Rough figures, taken from calculations and perturbed at random

When N at a site normally held by O with P on the Si sublattice as its nearest neighbour in α-quartz SiO2 in P3221 is calculated with approximate HSE06, the Fermi-level-dependent binding energy at the valence band's top is -1.07 eV. We ran approximate HSE06 on a N interstitial in monoclinic HfO2 (remark: N_i can rearrange into a lower defect) and found that its transition level for +2/+1 relative to the VBM is 1.91 eV. When mobile interstitial In, q = +1 in AlN in P63mc (wurtzite) is calculated with approximate HSE06 (remark: r2SCAN's barrier changed by +0.47 eV from the smaller supercell to the larger, so it may not be converged in the cell's size), the diffusion barrier (within the (0 0 1) plane) is 0.56 eV. When Y on the Hf site beside W replacing a Hf atom in Hf0.5Zr0.5O2 in hafnia's polar orthorhombic form, with Hf and Zr in alternate (001) planes is calculated with approximate HSE06, the binding energy (positive if they attract) (W_Hf(-1) + Y_Hf(-1) → W_Hf–Y_Hf(-2)) is 0.25 eV. We ran approximate HSE06 on N at a site normally held by O and one Cu atom in an interstitial position on neighbouring sites in α-Al2O3 (remark: N_O–Cu_i(+5) may not be converged) and found that its +5/+3 charge-state transition energy above the VBM is 0.12 eV. We ran approximate r2SCAN on Be_int in the +2 charge state in GaN in P63mc (wurtzite) and found that its migration barrier (within the (0 0 1) plane) is 0.73 eV. When P on Si's site next to a vacancy of Si in 4H-SiC in P63mc is calculated with approximate HSE06 (remark: P_Si–v_Si can rearrange into a lower defect), the charge transition level (0/-1) below the conduction band minimum is 1.25 eV.